Estimated by a model fitted to DFT

tetragonal MoO2(101) grown on hexagonal ScAl3C3(0001) was studied in estimated r²SCAN+rVV10 (remark: this method failed a lab check: work of separation), where its work of separation equals 2.22 J/m².
cubic TiN(100) grown on cubic ZrC(100) was studied in estimated r²SCAN+rVV10, where its work of separation equals 1.4 J/m².
face-centered cubic Rh(110) grown on cubic ZrC(100) was studied in estimated r²SCAN+rVV10, where its work of separation equals 3.34 J/m².
Within estimated r²SCAN+rVV10, cubic ScS(100) grown on anti-ThCr2Si2-type Gd2BiO2(101) is found to have a work of separation of 1.11 J/m².
L12 VRh3(111) grown on cubic CoSi2(110) was studied in estimated r²SCAN+rVV10, where its work of separation equals 4.61 J/m².
cubic MgTe2(100) grown on cubic Cs2PtCl6(100) was studied in estimated r²SCAN+rVV10, where its work of separation equals 0.16 J/m².
B2 TbZn(100) grown on cubic LaB6(111) was studied in estimated r²SCAN+rVV10, where its work of separation equals 2.42 J/m².
Within estimated r²SCAN+rVV10, ferroelectric orthorhombic HfO2(100) grown on rhombohedral BaTiF6(10-10) is found to have a work of separation of 1.29 J/m².
trigonal BaMg2Sb2(0001) grown on tetragonal BaTe3(101) was studied in estimated r²SCAN+rVV10, where its work of separation equals 0.62 J/m².
Within estimated r²SCAN+rVV10, Pnna BiTaO4(010) on R-3m RbNdS2(10-14) is found to have a work of separation of 0.5 J/m².
hexagonal Mg(10-10) grown on antifluorite K2S(111) was studied in estimated r²SCAN+rVV10 (remark: this method failed a lab check: work of separation), where its work of separation equals 0.39 J/m².
a Cr(110)/MgB-terminated aluminium diboride-type MgB2(10−14) stack was studied in estimated r²SCAN+rVV10 (remark: this method has passed no lab check, and failed one on pairs that react), where its work of separation equals 3.18 J/m².
Within estimated r²SCAN+rVV10, α-Al(111) grown on cubic CoAl(110) is found to have a work of separation of 3.12 J/m².
cubic Ar(100) grown on chalcopyrite AgInTe2(110) was studied in estimated r²SCAN+rVV10, where its work of separation equals 0.14 J/m².
Within estimated r²SCAN+rVV10, body-centered cubic Nb(110) grown on cubic Rb3AuO(110) (remark: this method failed a lab check: work of separation) is found to have a work of separation of 0.32 J/m².
Within estimated r²SCAN+rVV10, cubic Rb2Se(111) grown on 1:2 ordered perovskite Ba3MgNb2O9(0001) is found to have a work of separation of 0.97 J/m².
Within estimated r²SCAN+rVV10, cubic CoGa(110) grown on C11b TaNi2(001) is found to have a work of separation of 3.92 J/m².
tetragonal Nb5Se4(100) grown on TaN(10-10) (P-6m2) was studied in estimated r²SCAN+rVV10, where its work of separation equals 0.38 J/m².
Within estimated r²SCAN+rVV10, α-NdB3O6(10-1) grown on cubic ZnSe(100) is found to have a work of separation of 0.44 J/m².
Within estimated r²SCAN+rVV10, hexagonal WSe2(0001) grown on cubic GeTe(111) is found to have a work of separation of 0.29 J/m².
post-perovskite CaPtO3(110) grown on monoclinic InNbO4(110) was studied in estimated r²SCAN+rVV10, where its work of separation equals 2.8 J/m².
Within estimated r²SCAN+rVV10, Immm K2PtS2(001) on Fd-3m Ca2Nb2O7(110) is found to have a work of separation of 0.61 J/m².
tetragonal Hf5Te4(110) grown on trigonal Sb2Te(0001) was studied in estimated r²SCAN+rVV10, where its work of separation equals 0.58 J/m².
orthorhombic LaRhO3(100) grown on cubic LiBr(110) was studied in estimated r²SCAN+rVV10, where its work of separation equals 1.38 J/m².
Within estimated r²SCAN+rVV10, I-42d SiO2(001) on Pca21 HfO2(110) is found to have a work of separation of 2.52 J/m².
trigonal Co2AlSi2(11-20) grown on Pu2C3-type Y2C3(110) was studied in estimated r²SCAN+rVV10, where its work of separation equals 2.44 J/m².
I4/mmm MoSi2(101) on Fm-3m RbCl(100) was studied in estimated r²SCAN+rVV10 (remark: this method failed a lab check: work of separation), where its work of separation equals 0.36 J/m².
Y(0001) on SrMoO4(001) (scheelite structure) was studied in estimated r²SCAN+rVV10 (remark: this method failed a lab check: a work of adhesion's change between two substrates), where its work of separation equals 2.07 J/m².
body-centered cubic Na(100) grown on tetragonal CdZnTe2(001) [zincblende (100)] was studied in estimated r²SCAN+rVV10 (remark: this method failed a lab check: work of separation), where its work of separation equals 0.83 J/m².
Within estimated r²SCAN+rVV10, P63/mmc Mg(0001) on Pm-3m YPd3(111) is found to have a work of separation of 2.36 J/m².
Within estimated r²SCAN+rVV10, hexagonal AlB2(0001) grown on hexagonal WSe2(0001) (remark: this method failed a lab check: work of separation) is found to have a work of separation of 0.33 J/m².
Within estimated r²SCAN+rVV10, tetragonal Sn(110) grown on tetragonal BaTiO3(100) (remark: this method failed a lab check: work of separation) is found to have a work of separation of 0.66 J/m².